formula & space group & case & method & remark & result \\
\hline
Ba$_3$Nb$_2$P$_4$S$_{18}$ & P-1, triclinic & - & ML-r2SCAN meta-GGA & without LO-TO splitting & top zone-centre optical mode 627 1/cm \\
BiMnO$_6$Zn$_2$ & P1, triclinic & - & ML-r2SCAN+U & - & formation energy per atom -1.51 eV per atom \\
HgZnS (Hg fraction 0.5)/In$_{0.4375}$Ga$_{0.5625}$As$_{0.4375}$P$_{0.5625}$ heterostructure (substrate: InP(001)) & - & - & ML-HSE06+SOC & this method failed a lab check & conduction band lineup (second layer measured from the first layer) 0.43 eV \\
Ni2BeGeSe4 & I-4 & (100) surface & ML-RPBE & - & RPBE-calculated oxygen adsorption energy ΔE_O* 0.15 eV \\